ML estimates for possibly hypothetical materials.

compound  symmetry  functional  resistivity times mean free path along worst axis [×10⁻¹⁶ Ω m²]
rhombohedral Hf₂Zn₂C  #166  ML-DFT (r2SCAN)  38.4
Y2ZnCuP2O2  P-4m2  ML-DFT (r2SCAN)  243
orthorhombic NaGa₂Ge  #42  ML-DFT (r2SCAN)  63
orthorhombic GdNiGe₃  #65  ML-DFT (r2SCAN)  55
orthorhombic VAuAs₂  #63  ML-r2SCAN+rVV10  49.9
hexagonal Y₁₅ScTi₂Sb₁₀  #193  ML-DFT (r2SCAN)  57
monoclinic Sr₈Ag₂Pt  #12  ML-DFT (r2SCAN)  42.9
monoclinic Ca₃YV₂As₆  #12  ML-DFT (r2SCAN)  96
tetragonal Gd₅Cu₆As₄P₆Rh₉  #115  ML-DFT (r2SCAN)  52
ZrScInSn  Pmmm  ML-DFT (r2SCAN)  16.4
CaRhAl  P4/nmm  ML-DFT (r2SCAN)  45.9
monoclinic Ca₂NiGe  #11  ML-DFT (r2SCAN)  128
Sc3PdPtAu3  P-6  ML-DFT (r2SCAN)  18.8
trigonal Fe₆Co₃MoAu₆  #143  ML-DFT (r2SCAN)  27.4
tetragonal Zr₄VIn₃  #123  ML-DFT (r2SCAN)  68
Y2CoGa7  I41md  ML-DFT (r2SCAN)  53